Surrogate-model predictions for real and hypothetical materials.

We ran ML-r2SCAN meta-GGA on the K-Au compound K$_2$Au$_3$ [Immm] and found that its resistivity at 300 K is 14.3 μΩ cm.

When Cu$_3$Ir$_5$Ni$_3$Si$_9$ [P2] is calculated with ML-r2SCAN meta-GGA, the resistivity at 300 K is 48 μΩ cm.

When BaRh2P2 [I4/mmm] is calculated with ML-r2SCAN meta-GGA, the resistivity at 300 K is 35.0 μΩ cm.

We ran ML-DFT (PBEsol) on the Sc-Pd compound ScPd$_2$ [I4/mmm] and found that its resistivity at 300 K is 8.4 μΩ cm.